Estimates, from a fitted model

For each compound: ML-estimated polycrystalline bulk modulus [GPa]; ML-estimated Debye temperature [K]; ML-estimated melting point [K]; ML-estimated thermal conductivity κ [W/(m K)]
Co0.5Mg0.5Se = 49.4, 237, 1410, 2.79
LiOK (P4/nmm) = 40.3, 409, 1082, 3.19
Dy$_5$EuO$_{10}$Zn (P2$_1$/c, monoclinic) = 150, 379, 2268, 3.01
Nb$_{0.33}$Mo$_{0.67}$B$_2$ = 283, 757, 2802, 53
OC$_{5.4}$Ho$_{0.6}$ (P6/mmm, hexagonal) = 81, 460, 1587, 18.0
SrSb = 38.0, 213, 1483, 1.82
Ge$_8$MgSe$_2$Te$_7$ = 37.7, 213, 851, 0.71
Al$_4$GeSe$_8$ = 39.0, 256, 1329, 1.33
AlNiTi$_3$ = 125, 459, 1539, 10.4
EuPd$_3$B$_{0.432}$Si$_{0.048}$ = 129, 220, 1499, 15.0
N$_2$ScV = 250, 799, 2555, 15.1
Ge0.8Sn0.2 (Fm-3m) = 68, 290, 716, 6.1
MnPd$_2$Si = 152, 263, 1466, 23.4
CaNiS$_6$Si$_2$ (C2/c, monoclinic) = 47.5, 332, 1315, 1.93
BiGe$_2$LiO$_6$ = 69, 353, 1205, 1.81
CaLaV2S6 (Pnma) = 72, 331, 1539, 0.95
BaFe$_2$Sn$_9$ = 58, 216, 919, 4.68
SiH0.43Al2.01O4.77F1.23 (Pnma) = 157, 818, 1602, 6.8
BaNi5Sb3 = 96, 274, 1350, 14.0
NbSi (I4$_1$md, tetragonal) = 197, 530, 2357, 26.3
CuSi$_8$Sr$_2$ = 76, 416, 1241, 15.2
CNb$_2$Se = 188, 403, 2275, 20.3
Rb$_6$Br$_{3.2}$I$_{0.8}$O = 15.2, 137, 857, 0.60
Bi$_3$FeO$_6$ = 68, 260, 1210, 1.64
Ca$_{0.9506}$Sr$_{0.0194}$Zr$_{0.52}$Si$_{1.5}$O$_5$ = 131, 594, 1909, 2.66
CoFePtRe = 257, 351, 1758, 20.5
O$_2$WZn = 159, 372, 1744, 7.7
AlSe = 30.1, 243, 1375, 14.3
Cd$_5$SeSrTe$_5$ = 38.5, 160, 1256, 0.67
Zn$_{0.8}$Fe$_{0.2}$Se = 60, 259, 1489, 3.77
Re$_{0.9}$Mo$_{0.1}$ = 354, 381, 3076, 29.8
MgGeAs2 = 63, 296, 1056, 8.4